Approximate values from a learned model for materials that may not exist (not simulated directly):

ML-r2SCAN run on cubic RhAsSe (space group P2_13), interchange of one As atom and one Se atom, charge: 0 finished: close anti-site pair energy = 0.41 eV
ML-r2SCAN run on orthorhombic LiRb2PO4 (space group Cmc2_1), interchange of one Rb atom and one P atom, charge: 0 finished: close anti-site pair energy = 6.45 eV
ML-r2SCAN run on BaAl2 (space group C2/m), Al and Ba on each other's sites, charge: 0 finished: close anti-site pair energy = 2.82 eV
ML-r2SCAN run on orthorhombic Al2BaSe4 (space group Cccm), interchange of one Ba atom and one Al atom, charge: 0 finished: close anti-site pair energy = 4.53 eV
ML-r2SCAN run on pyrochlore Pd2Gd2O7, interchange of one Gd atom and one Pd atom, charge: 0 finished: close anti-site pair energy = 3.60 eV
ML-r2SCAN+rVV10 run on rhombohedral Al4MgAs4S (space group R3m), interchange of one Al atom and one Mg atom, charge: 0 finished: close anti-site pair energy = 0.49 eV
ML-r2SCAN run on SrMgF4 (space group I41/a), Mg and Sr on each other's sites, charge: 0 finished: close anti-site pair energy = 1.81 eV
ML-r2SCAN run on monoclinic BV3O9 (space group C2/c), interchange of one B atom and one V atom, charge: 0 finished: close anti-site pair energy = 1.63 eV
ML-r2SCAN run on orthorhombic Ni2Sc4C5 (space group Pmm2), interchange of one C atom and one Ni atom, charge: 0 finished: close anti-site pair energy = 2.23 eV
ML-r2SCAN run on cubic RuGe (space group P2_13), interchange of one Ge atom and one Ru atom, charge: 0 finished: close anti-site pair energy = 2.95 eV
ML-r2SCAN run on Au3AsS4 (space group Pmn21), As and Au on each other's sites, charge: 0 finished: close anti-site pair energy = 1.18 eV
ML-r2SCAN run on hexagonal GaLiO2 (space group P6_3/mmc), interchange of one Li atom and one Ga atom, charge: 0 finished: close anti-site pair energy = 1.76 eV
ML-r2SCAN run on monoclinic Au13Zn2MgBa6K3 (space group P2_1/m), interchange of one Au atom and one K atom, charge: 0 finished: close anti-site pair energy = 1.33 eV
ML-r2SCAN run on cubic Al6Mg4O13 (space group I-43m), interchange of one Al atom and one Mg atom, charge: 0 finished: close anti-site pair energy = 1.22 eV
ML-r2SCAN run on tetragonal Ta2HfSi2 (space group P4/mbm), interchange of one Hf atom and one Ta atom, charge: 0 finished: close anti-site pair energy = 0.29 eV
ML-r2SCAN+U run on tetragonal Cr2La2SrO7 (space group I4/mmm), interchange of one Cr atom and one Sr atom, charge: 0 finished: close anti-site pair energy = 5.67 eV
ML-r2SCAN run on hexagonal PdTa6C5 (space group P6_3/mmc), interchange of one Ta atom and one Pd atom, charge: 0 finished: close anti-site pair energy = 2.79 eV
ML-r2SCAN run on hexagonal GaSr6N5 (space group P6_3/mcm), interchange of one Sr atom and one Ga atom, charge: 0 finished: close anti-site pair energy = 3.60 eV
ML-r2SCAN+U run on trigonal Mo2FeRbO8 (space group P-3), interchange of one Rb atom and one Mo atom, charge: 0 finished: close anti-site pair energy = 6.00 eV
ML-r2SCAN run on tetragonal Fe3Sb2 (space group P4/mbm), interchange of one Sb atom and one Fe atom, charge: 0 finished: close anti-site pair energy = 2.30 eV
ML-r2SCAN run on CaPtZnSn2 (space group P4/nmm), Pt and Zn on each other's sites, charge: 0 finished: close anti-site pair energy = 0.59 eV
ML-r2SCAN+U run on MgPtF6 (space group R-3), Mg and Pt on each other's sites, charge: 0 finished: close anti-site pair energy = 2.61 eV
ML-r2SCAN run on monoclinic SnAgBa2 (space group P2_1/m), interchange of one Ag atom and one Ba atom, charge: 0 finished: close anti-site pair energy = 1.95 eV
ML-r2SCAN run on cubic Mg7CdSe8 (space group F-43m), interchange of one Cd atom and one Mg atom, charge: 0 finished: close anti-site pair energy = -0.05 eV